{"compound": "orthorhombic Li5HfMgZrN5", "space_group": "Pmn2_1", "method": "ML-r²SCAN", "high-frequency dielectric constant ε∞ (r2SCAN)": 5.3}
{"compound": "a-Si0.8Al0.11La0.05Mg0.04O1.88", "method": "an ML model of a learned potential", "mass density (ρ) [g/cm3]": 2.5}
{"compound": "monoclinic gallium phosphide (GaP)", "space_group": "Pm", "system": "Ga antisite on the P site (Ga_P)", "method": "ML-r²SCAN+rVV10 with HSE06 band edges", "remark": "further charges may be stable", "(1+/0) thermodynamic transition level above the valence band edge [eV]": 0.4}
{"compound": "TiPd5Sn", "space_group": "P4/mmm", "method": "ML-r²SCAN", "bulk modulus [GPa]": 162}